ML estimates for possibly hypothetical materials (not first-principles results)

MgZn3O4 (Pmn21), Cr on Mg's site by ML-r2SCAN with HSE06 band edges (remark: further charges may be stable) → charge-state transition level (0/+1) referenced to the VBM 3.02 eV
In4AsP3 (Amm2), hydrogen in an interstitial position by ML-DD-RSH-CAM (remark: further charges may be stable) → charge-state transition level (0/+1) referenced to the VBM 1.11 eV
YScO3 (yttrium orthoscandate) (R-3c), carbon on the oxygen site by ML-r2SCAN (remark: further charges may be stable) → charge-state transition level (0/+1) referenced to the VBM 2.92 eV
Bi2(Se2O5)(SeO3)2 (C2/c), hydrogen in an interstitial position by ML-r2SCAN with HSE06 band edges (remark: further charges may be stable) → charge-state transition level (0/+1) referenced to the VBM 2.73 eV
BaCuSi2As3 (Pnma), oxygen on the arsenic site by ML-HSE06 (remark: further charges may be stable) → charge-state transition level (0/+1) referenced to the VBM 0.93 eV
Li2ScIO6 (R3), cobalt on the scandium site by ML-r2SCAN with HSE06 band edges (remark: further charges may be stable) → charge-state transition level (0/+1) referenced to the VBM 1.36 eV
LaY5N6 (C2/m), yttrium monovacancy by ML-HSE06 (remark: further charges may be stable) → charge-state transition level (0/+1) referenced to the VBM 0.40 eV
CdInPS (R3m), hydrogen in an interstitial position by ML-HSE06 (remark: further charges may be stable) → charge-state transition level (0/+1) referenced to the VBM 1.57 eV
YOF (P4/nmm), Zr on Y's site by ML-DD-RSH-CAM (remark: further charges may be stable) → charge-state transition level (0/+1) referenced to the VBM 6.50 eV
MgS (magnesium monosulfide) (R3m), fluorine on the sulfur site by ML-r2SCAN with HSE06 band edges (remark: further charges may be stable) → charge-state transition level (0/+1) referenced to the VBM 3.67 eV
TbBi2O4Br (P4/mmm), palladium in an interstitial position by ML-r2SCAN with HSE06 band edges (remark: further charges may be stable; 4f levels left out) → charge-state transition level (0/+1) referenced to the VBM 1.66 eV
ZnF2 (zinc(II) fluoride) (P42/mnm), gold in an interstitial position by ML-HSE06 (remark: further charges may be stable) → charge-state transition level (0/+1) referenced to the VBM 4.84 eV